Y-Sc-Zr compound Y4ScZr (P4/mmm, #123) | ML-r2SCAN | ε_2 at 0.75 eV excluding the intraband (Drude) term 42.8
ordered Ba0.5Ca0.5Bi2 (Pm, #6) | ML-r2SCAN+rVV10 | ε_2 at 0.75 eV excluding the intraband (Drude) term 28.2
Y-Fe-Zn compound Y3FeZn2 (Cmmm, #65) | ML-r2SCAN | ε_2 at 0.75 eV excluding the intraband (Drude) term 34.4
niobium gold boride (Nb2AuB3) (Cmcm, #63) | ML-r2SCAN | ε_2 at 0.75 eV excluding the intraband (Drude) term 46.2
Ti2IrPd2NiAl2 (P-4m2, #115) | ML-r2SCAN | ε_2 at 0.75 eV excluding the intraband (Drude) term 38.9
Ca4Zn2In6Ag3Sn9 (P42/mmc) | ML-r2SCAN | ε_2 at 0.75 eV excluding the intraband (Drude) term 58
ordered Mg0.5Cd0.5Ag (Fm-3m, #225) | ML-r2SCAN | ε_2 at 0.75 eV excluding the intraband (Drude) term 6.1
calcium rhodium hydride (CaRh2H9) (I41/amd, #141) | ML-r2SCAN | ε_2 at 0.75 eV excluding the intraband (Drude) term 11.5
La-Pt-Zn compound La5PtZn2 (Pbam, #55) | ML-r2SCAN | ε_2 at 0.75 eV excluding the intraband (Drude) term 58
Be-Sr-Al compound BeSr16Al12 (I-43m, #217) | ML-r2SCAN | ε_2 at 0.75 eV excluding the intraband (Drude) term 31.0
NdMg2Pd9 (P4/mmm) | ML-r2SCAN | ε_2 at 0.75 eV excluding the intraband (Drude) term 38.6
Sr-Ho-Sc-In compound SrHoScIn2 (P4/mbm, #127) | ML-r2SCAN | ε_2 at 0.75 eV excluding the intraband (Drude) term 37.9
Mn12In3Ge (P4/mmm) | ML-r2SCAN | ε_2 at 0.75 eV excluding the intraband (Drude) term 37.9
zirconium palladium gallium germanide (Zr2Pd2Ga3Ge) (P-421c, #114) | ML-r2SCAN | ε_2 at 0.75 eV excluding the intraband (Drude) term 39.7
Ca-Rh-Zn-Sn compound Ca2Rh4Zn3Sn (P-4m2, #115) | ML-r2SCAN | ε_2 at 0.75 eV excluding the intraband (Drude) term 52
Rh-Ni-Pt compound Rh6Ni2Pt (C2/m, #12) | ML-r2SCAN | ε_2 at 0.75 eV excluding the intraband (Drude) term 137
Ca-Ni-Ru-Ga compound CaNi2RuGa4 (R-3m, #166) | ML-r2SCAN | ε_2 at 0.75 eV excluding the intraband (Drude) term 29.1
Ba2As4Ir3Pt3 (P3m1) | ML-r2SCAN | ε_2 at 0.75 eV excluding the intraband (Drude) term 29.9
neptunium niobium zinc nitride (NpNb3Zn2N4) (I4mm, #107) | ML-r2SCAN | ε_2 at 0.75 eV excluding the intraband (Drude) term 32.4
ZrTi2Co (Cmcm) | ML-r2SCAN | ε_2 at 0.75 eV excluding the intraband (Drude) term 47.3
Ta3Ir12Ge2 (C222) | ML-r2SCAN | ε_2 at 0.75 eV excluding the intraband (Drude) term 40.8
La-Co-Pd compound LaCo5Pd2 (Immm, #71) | ML-r2SCAN | ε_2 at 0.75 eV excluding the intraband (Drude) term 58
Sc-Nb-Ga compound Sc4NbGa3 (R-3m, #166) | ML-r2SCAN | ε_2 at 0.75 eV excluding the intraband (Drude) term 32.8
Y-In-Ag compound Y2InAg (P4/mmm, #123) | ML-r2SCAN | ε_2 at 0.75 eV excluding the intraband (Drude) term 21.3
tantalum gallium arsenide (TaGaAs) (P4/nmm, #129) | ML-r2SCAN | ε_2 at 0.75 eV excluding the intraband (Drude) term 22.2
mercury polonide (P42/mnm, #136) | ML-r2SCAN | ε_2 at 0.75 eV excluding the intraband (Drude) term 7.4
Mg-Rh-Zn compound MgRhZn11 (C2/m, #12) | ML-r2SCAN | ε_2 at 0.75 eV excluding the intraband (Drude) term 80
Si8P4Rh6W5 (Pmma) | ML-r2SCAN | ε_2 at 0.75 eV excluding the intraband (Drude) term 23.0
Ti11Ga13Re6Ni2 (Pc) | ML-r2SCAN | ε_2 at 0.75 eV excluding the intraband (Drude) term 40.3
Ba-Mg-Zn-Cu compound BaMgZn4Cu2 (R-3m, #166) | ML-r2SCAN | ε_2 at 0.75 eV excluding the intraband (Drude) term 49.4
Cu-Au-Ga compound Cu5Au2Ga (I4/mmm, #139) | ML-r2SCAN | ε_2 at 0.75 eV excluding the intraband (Drude) term 40.6
Mg32In8PtRh3 (Immm) | ML-r2SCAN | ε_2 at 0.75 eV excluding the intraband (Drude) term 58